# Approximate values from a learned model

Calculations on Pd$_{9}$Zn$_{2}$Si$_{2}$ (space group I$\bar{4}$3m) with ML-r²SCAN, quasi-harmonic to first order yield a r²SCAN orientation-averaged coefficient of linear thermal expansion at 300 K of 13 ×10⁻⁶ K⁻¹.
With ML-DFT (r2SCAN), we obtain for B1 LiH (300 K) a lattice thermal conductivity without isotope scattering of 27 W m⁻¹ K⁻¹.